1. solid solution of lithium in copper at a temperature of 900 K: ML-r2SCAN meta-GGA free energy of segregation to grain boundaries -0.23 eV
2. cubic ScS(100)/tetragonal HgCdTe₂(100) [zincblende (110)] interface: ML-r²SCAN+rVV10 (remark: this method failed a lab check) work of separation 0.69 J/m²
3. amorphous gallium-antimony-sulfur (9 at.% Ga, 26 at.% Sb and 65 at.% S): ML-r²SCAN+D3 (remark: a learned potential made the glass) formation energy -0.27 eV/atom
4. Rb2Te (space group P63/mmc), at 300 K: ML-r²SCAN+rVV10 isotopically pure lattice thermal conductivity 0.74 W/(m K)
5. ScAuGe (space group P63mc): ML-r²SCAN, quasi-harmonic to first order mean linear thermal expansion at 300 K by r2SCAN 12.8 10⁻⁶/K
6. Y₅Mn₆Ni₂IrPt₁₅Rh₃ (space group Pbam, orthorhombic): ML-r2SCAN meta-GGA predicted band gap 0.00 eV
7. KNb₀.₇₅Sb₀.₂₅O₃/LaAl₀.₂₅Sc₀.₇₅O₃ heterojunction on a (001) BiIn₀.₇₅Lu₀.₂₅O₃ substrate: an ML model of a dielectric-dependent hybrid + spin-orbit coupling (remark: this method failed a lab check) electron barrier from the first layer into the second 3.15 eV
8. Al3V8(BO3)11 (space group R32): ML-HSE06 hybrid DFT predicted band gap 2.94 eV